* CaMg6Te2Se5 (#166): ML-r²SCAN+rVV10 DFT+SOC formation energy -1.46 eV/atom
* C34H30N2NiO12 (P-1): ML-r²SCAN+rVV10 second-order elastic constant C33 44 GPa